Predictions of a model fitted to DFT for materials that may not exist (not simulated directly)

ML-HSE06 run on Ga3VO6 (Pna21) finished: optical permittivity ε_opt = 3.91
ML-HSE06 run on LaON (Cmce) finished: optical permittivity ε_opt = 5.08
ML-HSE06 run on La3AsS6 (Cmc21) finished: optical permittivity ε_opt = 5.78
ML-HSE06 run on FeC4S4·2H2O (R-3) finished: optical permittivity ε_opt = 3.67
ML-HSE06 run on LiCuO2 (Pmmn) finished: optical permittivity ε_opt = 5.56
ML-r²SCAN run on Zr5Sn6Pb4S20 (Pbam) finished: ε∞ (r2SCAN) = 9.8
ML-r²SCAN run on Cd₂BeO₃ (Cc) finished: ε∞ (r2SCAN) = 4.71
ML-r²SCAN run on K₂Na₄Ir₃Br₄Cl₈F₆ (P1̄) finished: ε∞ (r2SCAN) = 3.78
ML-r²SCAN run on SnSi (P6₃mc) finished: ε∞ (r2SCAN) = 13.5
ML-r2SCAN and r2SCAN+rVV10 run on K₃RbTe₂As₂Pb₃ (P3m1) finished: optical permittivity ε_opt = 9.3
ML-r²SCAN run on HgCaF4 (P4/mmm) finished: ε∞ (r2SCAN) = 2.68
ML-HSE06 run on Sr₂PF (Fd3̄m) finished: optical permittivity ε_opt = 4.90
ML-r²SCAN run on Co₂ZnSiS₄ (I4̄2m) finished: ε∞ (r2SCAN) = 8.3
ML-HSE06 run on TlZrF₇ (P2₁/c) finished: optical permittivity ε_opt = 2.53
ML-HSE06 run on CrV(P2O7)2 (P1) finished: optical permittivity ε_opt = 3.90
ML-r²SCAN run on Ba2AgTeO6 (I4/m) finished: ε∞ (r2SCAN) = 6.63